Estimated by a model fitted to DFT

| Crystal | Space group | System | Functional | Result |
|---|---|---|---|---|
| diamond cubic Si | - | As on a lattice site complexed with B on a lattice site | ML-predicted HSE06 | binding energy (positive if they attract) (As_Si(+1) + B_Si(-1) → As_Si–B_Si(0)) 0.37 eV |
| anatase O$_{2}$Ti | I4$_{1}$/amd | Si-on-Ti substitution complexed with H at an interstitial site | estimated HSE06 | binding energy (positive if they attract) (Si_Ti(0) + H_i(+1) → Si_Ti–H_i(+1)) 0.24 eV |